Estimated by a model fitted to DFT

Q: What does ML-predicted HSE06 give for the Li interstitial in the first coordination shell of a vacancy on the O sublattice in monoclinic HfO2?
A: The binding energy (positive if they attract) (v_O(0) + Li_i(+1) → v_O–Li_i(+1)) is 0.69 eV.

Task: estimate the ML-predicted HSE06 result for the nearest-neighbour configuration of the O_P substitutional defect and one La atom in place of a host In atom in zinc-blende InP (remark: shallow levels aren't counted).
Answer: (+1/0) level measured from the valence band maximum 1.12 eV

Q: What does estimated HSE06 give for a complex of Nb replacing an In atom and Si substituting for O in InGaZnO4 (space group P2/m) (an ordered alloy)?
A: The complex binding energy, Nb_In(+2) + Si_O(+6) → Nb_In–Si_O(+8) is -2.21 eV.

Task: estimate the surrogate HSE06 result for the nearest-neighbour pair of substitutional N on the O site and a single Si vacancy in α-quartz SiO2.
Answer: binding energy evaluated at mid-gap 3.27 eV

Task: estimate the ML-predicted HSE06 result for As substituting for Zn paired with an extra, interstitial H atom in wurtzite ZnO (remark: shallow levels aren't counted).
Answer: +2/0 thermodynamic level (from VBM) 2.44 eV

Q: What does ML-estimated HSE06 give for a W_Ga substitution beside a Ti atom occupying a Ga site in zinc-blende GaAs (remark: shallow levels aren't counted)?
A: The position of the 0/-1 level above the VBM is 1.34 eV.

Q: What does ML-HSE06 give for a nearest-neighbor pair of Ti replacing a Hf atom and substitutional Ga on the Zr sublattice in HfZrO4 (space group Pc) (an ordered alloy)?
A: The binding energy of the neutral pair is 0.22 eV.

Q: What does ML-r2SCAN give for Nb_Ca bound to a nearest-neighbour Ca vacancy carrying total charge -2 in CaF2 (fluorite-type)?
A: The migration barrier is 2.39 eV.

Task: estimate the surrogate r2SCAN result for P-site C with an adjacent P vacancy in the -2 charge state in GaP (space group F-43m) (zinc-blende).
Answer: diffusion barrier 2.68 eV

Task: estimate the ML-estimated HSE06 result for the As_Si-Sb_Si pair in sinoite (Si2N2O) (remark: shallow levels aren't counted).
Answer: transition level above valence band (+2/0) 2.93 eV

Task: estimate the ML-predicted HSE06 result for B on Al's site next to interstitial C in wurtzite AlN (space group P63mc) (remark: shallow levels aren't counted).
Answer: -1/-2 level relative to the VBM 4.08 eV

Q: What does ML-predicted HSE06 give for the Lu-on-C substitution paired with one F atom in an interstitial position at nearest-neighbour distance in 4H-SiC (space group P63mc)?
A: The binding energy of the -1 complex is 1.27 eV.

Q: What does ML-estimated HSE06 give for the 1NN complex of an extra H atom between lattice sites with substitutional In on the Y site in bixbyite Y2O3?
A: The binding energy of the pair in charge state +1 is 0.2 eV.

Q: What does surrogate HSE06 give for the nearest-neighbour configuration of Na at an interstitial site and one Cu atom in an interstitial position in rutile GeO2 (remark: shallow levels aren't counted)?
A: The +3/+2 level, VBM-referenced is 1.4 eV.

Q: What does estimated HSE06 give for a complex of one Cu atom in an interstitial position and the C_Ge substitutional defect at nearest-neighbour separation in zinc-blende SiGe (space group F-43m) (an ordered alloy)?
A: The energy gain upon C_Ge(0) + Cu_i(+1) → C_Ge–Cu_i(+1) is 0.16 eV.

Q: What does estimated HSE06 give for a Si atom occupying an Al site beside Sc at an Al site in alpha-Al2O3 (space group R-3c) (remark: shallow levels aren't counted)?
A: The transition level above valence band (+1/-1) is 6.57 eV.

Task: estimate the ML-HSE06 result for a complex of a missing magnesium atom and an extra, interstitial copper atom in rock-salt MgO (remark: shallow levels aren't counted).
Answer: energy of the +2/+1 transition below the conduction band bottom 6.46 eV

Task: estimate the ML-estimated HSE06 result for one Ag atom in place of a host Sn atom and the Ca-on-Sn substitution on neighbouring sites in rutile SnO2 (remark: shallow levels aren't counted).
Answer: transition level above valence band (+1/0) 0.47 eV

Q: What does ML-r2SCAN give for Bi atom at an interstitial site, q = +3 in rhombohedral LiTaO3?
A: The activation energy for migration is 2.06 eV.

Task: estimate the ML-estimated r2SCAN result for N migration by the interstitial mechanism in Cu2O (space group Pn-3m) (cuprite, charge +1).
Answer: long-range migration barrier 1.05 eV

Q: What does ML-estimated HSE06 give for Y substituting for Ga next to a vacancy on the Ga site in wurtzite GaN (remark: shallow levels aren't counted)?
A: The transition level above valence band (-1/-2) is 1.8 eV.

Q: What does ML-HSE06 give for O on N's site next to S on N's site in β-Si3N4?
A: The Fermi-level-dependent binding energy at the conduction band's bottom is -0.32 eV.

Q: What does ML-estimated HSE06 give for substitutional K on the In site directly beside Ca occupying one In site in bixbyite In2O3 (space group Ia-3)?
A: The stabilization energy of the pair in Ca_In(-1) + K_In(-2) → Ca_In–K_In(-3) is -0.78 eV.

Task: estimate the ML-estimated HSE06 result for S on interstitial sites [+2] in ZrSiO4 (zircon-type).
Answer: diffusion barrier 1.37 eV